Learned estimates of DFT results for real and hypothetical materials (not calculations).

We ran ML-r²SCAN on MgV6Ga8Co7 [R3m] and found that its degree of transport spin polarisation is 35 %.

We ran ML-r²SCAN+rVV10 shifted to the HSE06 gap on FrCuCl3 [I4/mmm] and found that its estimated blueshift of the absorption onset from the bandgap is 0.107 eV.